tetragonal Sr$_{3}$Ca$_{3}$Mn$_{2}$Zn$_{5}$Cu (P4/mmm, No. 123) was studied in ML-DFT-PBEsol, where its Young's modulus equals 53 GPa.
Within ML-DFT-r2SCAN, Th5Si6 (Cmmm) is found to have a Young's modulus of 133 GPa.
Pb2RuO6 (Pbcn) was studied in ML-DFT-r2SCAN, where its Young's modulus equals 109 GPa.
Within ML-DFT-r2SCAN, TiNb3S6 (P6322) is found to have a Young's modulus of 172 GPa.